Please note that all values here are machine-learned estimates of the indicated method's results, not actual calculations or measurements. Some random noise has been added.

If you need the binding energy (positive if they attract) (between neutral defects) for a vacancy of Y next to Ta on Y's site in cubic Y2O3 (Ia-3), ML-estimated HSE06 gives 6.0 eV.
Method: ML-estimated HSE06; property: binding energy (positive if they attract) (between neutral defects); structure: an Oᵢ-V(Be) pair in bromellite (BeO); value: 4.4 eV.
The entry for Br incorporated on the As sublattice next to the F interstitial in CuAu-type InGaAs2 (ordered arrangement of the alloy atoms) records the ML-estimated HSE06 association energy (neutral defects, positive means attraction) as 1.95 eV.
The ML-estimated HSE06 value of the complex binding energy (positive if bound) for neutral defects for sodium at an interstitial site complexed with cobalt at an interstitial site (Na_{i}–Co_{i}) in Al1 N1 is 1.7 eV.
The binding energy (positive if they attract) (between neutral defects) for interstitial Pd next to interstitial S in zinc-blende ZnS (F-43m), according to ML-estimated HSE06, is 1.76 eV.
